# Predictions of a model fitted to DFT

ML-DFT-r2SCAN run on Ru₅Co₆Si in #12 finished: bulk modulus = 235 GPa
ML-DFT-PBEsol run on Mg₄Hf₁₁N₁₆ in #139 finished: bulk modulus = 238 GPa
ML-r2SCAN+rVV10 run on Rb₂SiAs₂ in #5 finished: bulk modulus = 22 GPa
ML-DFT-r2SCAN run on La2PtZn2 in C2/m finished: bulk modulus = 62 GPa
ML-r2SCAN+rVV10 run on C₉Li₁₅GdO₁₂ in #9 finished: bulk modulus = 67 GPa
ML-DFT-r2SCAN run on Ta₂MnIr₃AuGe₂ in #156 finished: bulk modulus = 200 GPa
ML-r2SCAN+rVV10 run on TiTeSe in P3m1 finished: bulk modulus = 32 GPa
ML-DFT-r2SCAN run on Zr4Ag2In4Ga in P2/m finished: bulk modulus = 101 GPa
ML-r2SCAN+rVV10 run on La4RhP5 in I4 finished: bulk modulus = 81 GPa
ML-DFT-r2SCAN run on Sc₄Ta₃SnS₁₂ in #14 finished: bulk modulus = 54 GPa
ML-DFT-r2SCAN run on MgCuIr₂Rh₂ in #59 finished: bulk modulus = 224 GPa
ML-r2SCAN+rVV10 run on CsRbGa₂Ge₃S₂O₈ in #12 finished: bulk modulus = 35 GPa